Approximate values from a learned model for possibly hypothetical materials (not first-principles results)

With ML-r²SCAN, we obtain for MgHo2O4 [C2/m] (at 300 kelvin) a lattice thermal conductivity (c) of 3.6 W/(m K).
Calculations on Cd4SiGeB4O14 [C2/m] (at 300 kelvin) with ML-r²SCAN yield a lattice thermal conductivity (c) of 4.0 W/(m K).
Calculations on Rb2B2S7 [C2/c] (at 300 kelvin) with ML-r2SCAN+rVV10 yield a lattice thermal conductivity (c) of 1.00 W/(m K).
With ML-r²SCAN, we obtain for ZnCa2Sr3As3P [Cc] (at 300 kelvin) a lattice thermal conductivity (c) of 1.45 W/(m K).
Calculations on BiLiO3 [P21/c] (at 300 K) with ML-r²SCAN yield a lattice thermal conductivity (c) of 3.9 W/(m K).
Calculations on BaHgBe2(BO3)2F2 [P-3] (at 300 K) with ML-r²SCAN yield a lattice thermal conductivity (c) of 1.52 W/(m K).
Calculations on MgBa3Sb2O9 [P-1] (at 300 kelvin) with ML-r²SCAN yield a lattice thermal conductivity (c) of 2.65 W/(m K).
With ML-r2SCAN+rVV10, we obtain for CoPSe3 [C2/m] (at 300 kelvin) a lattice thermal conductivity (c) of 1.05 W/(m K).
With ML-r²SCAN, we obtain for Zn3BN3 [P4/mmm] (at 300 kelvin) a lattice thermal conductivity (c) of 6.3 W/(m K).
With ML-r2SCAN+U, we obtain for Co2TeO3F2 [Pnma] (at 300 kelvin) a lattice thermal conductivity (c) of 3.53 W/(m K).
Calculations on AgPF6 [P-1] (at 300 kelvin) with ML-r²SCAN yield a lattice thermal conductivity (c) of 0.96 W/(m K).
Calculations on SbMg2FeO6 [R3] (at 300 K) with ML-r2SCAN+U yield a lattice thermal conductivity (c) of 12.4 W/(m K).
With ML-r2SCAN+U, we obtain for CuBeMn3O8 [P-6m2] (at 300 kelvin) a lattice thermal conductivity (c) of 13.6 W/(m K).
Calculations on CoPtI4 [C2/m] (at 300 K) with ML-r2SCAN+rVV10 yield a lattice thermal conductivity (c) of 1.57 W/(m K).
With ML-r²SCAN, we obtain for AlLaTeO6 [P-31c] (at 300 kelvin) a lattice thermal conductivity (c) of 6.7 W/(m K).
With ML-r²SCAN, we obtain for Si2Se3 [Pnma] (at 300 kelvin) a lattice thermal conductivity (c) of 1.22 W/(m K).